| Compound | Space group | Case | Method | Remark | Result |
|---|---|---|---|---|---|
| Si$_{2}$ON$_{2}$ (disilicon dinitride oxide) | Cmc2$_{1}$, orthorhombic | Al at the Si position | an ML model of the study of a defect (r²SCAN, against HSE06's band edges) | further charges may be stable | E$_{f}$(defect) at E$_{F}$ = (E$_{V}$ + E$_{C}$)/2 for the most favorable chemical potentials 0.54 eV |
| calcium magnesium tin telluride Ca$_{2}$MgSn$_{3}$Te$_{6}$ | P$\bar{3}$m1, trigonal | interstitial H atom | an ML model of the study of a defect (r²SCAN, against HSE06's band edges) | further charges may be stable | E$_{f}$(defect) at E$_{F}$ = (E$_{V}$ + E$_{C}$)/2 for the most favorable chemical potentials 1.38 eV |
| copper beryllium oxide Cu$_{3}$BeO$_{4}$ | I$\bar{4}$2m, tetragonal | Be antisite on the Cu site, in the growth limit that most favours this defect | ML-r²SCAN with HSE06 band edges | further charges may be stable | E$_{form}$ (E$_{F}$ at midgap) 0.85 eV |
| Ba5Sb2O2 | Ima2 | N on O's site | an ML model of the study of a defect (r²SCAN+rVV10, against HSE06's band edges, with one trapped carrier's self-interaction removed) | further charges may be stable | E$_{f}$(defect) at E$_{F}$ = (E$_{V}$ + E$_{C}$)/2 for the most favorable chemical potentials 0.74 eV |
| bismuth vanadium oxide Bi$_{4}$V$_{2}$O$_{11}$ | P$\bar{1}$, triclinic | N at the O position, in the growth limit that most favours this defect | ML-r²SCAN with HSE06 band edges | further charges may be stable | E$_{form}$ (E$_{F}$ at midgap) 2.87 eV |
| GeO$_{2}$ (germanium dioxide) | Pbcn, orthorhombic | Cl at the O position, in the growth limit that most favours this defect | ML-r²SCAN with HSE06 band edges | further charges may be stable | E$_{form}$ (E$_{F}$ at midgap) 2.77 eV |
| indium gallium selenide InGa$_{2}$Se$_{4}$ | Imm2, orthorhombic | In vacancy, in the growth limit that most favours this defect | ML-r²SCAN+rVV10 with HSE06 band edges | further charges may be stable | E$_{form}$ (E$_{F}$ at midgap) 0.68 eV |
| barium strontium manganese selenide BaSrMnSe$_{3}$ | Amm2, orthorhombic | Se vacancy, in the growth limit that most favours this defect | ML-r²SCAN with HSE06 band edges | further charges may be stable | E$_{form}$ (E$_{F}$ at midgap) 1.51 eV |
| Ba2GeTe2Se2 | P21/m | Gd on Ba's site, in the growth that favours it most | ML-r²SCAN+rVV10 with HSE06 band edges | further charges may be stable | E$_{form}$ (E$_{F}$ at midgap) 0.85 eV |
| K2Pd3Se4 | Fmmm | Cl on Se's site, in the growth that favours it most | ML-r²SCAN with HSE06 band edges | further charges may be stable | E$_{form}$ (E$_{F}$ at midgap) 1.64 eV |
| BaAl$_{2}$O$_{4}$ (barium aluminate) | P2$_{1}$, monoclinic | native Ba interstitial, in the growth limit that most favours this defect | ML-r²SCAN with HSE06 band edges | further charges may be stable | E$_{form}$ (E$_{F}$ at midgap) -0.11 eV |
| SiO$_{2}$ (silica) | C2/c, monoclinic | interstitial C atom | an ML model of the study of a defect (r²SCAN, against HSE06's band edges) | further charges may be stable | E$_{f}$(defect) at E$_{F}$ = (E$_{V}$ + E$_{C}$)/2 for the most favorable chemical potentials 5.75 eV |
| Sr3AlSb2P | Cmce | Ni on Al's site | an ML model of the study of a defect (r²SCAN+rVV10, against HSE06's band edges, with one trapped carrier's self-interaction removed) | further charges may be stable | E$_{f}$(defect) at E$_{F}$ = (E$_{V}$ + E$_{C}$)/2 for the most favorable chemical potentials 1.92 eV |
| AgPS | Pnma, orthorhombic | interstitial Al atom | an ML model of the study of a defect (r²SCAN, against HSE06's band edges) | further charges may be stable | E$_{f}$(defect) at E$_{F}$ = (E$_{V}$ + E$_{C}$)/2 for the most favorable chemical potentials 3.75 eV |
| AgLa$_{3}$SiS$_{7}$ | P6$_{3}$, hexagonal | Sr at the Ag position, in the growth limit that most favours this defect | ML-r²SCAN with HSE06 band edges | further charges may be stable | E$_{form}$ (E$_{F}$ at midgap) 1.79 eV |
| MoAuO$_{4}$Br | P$\bar{1}$, triclinic | Br antisite on the O site, in the growth limit that most favours this defect | ML-r²SCAN with HSE06 band edges | further charges may be stable | E$_{form}$ (E$_{F}$ at midgap) 1.58 eV |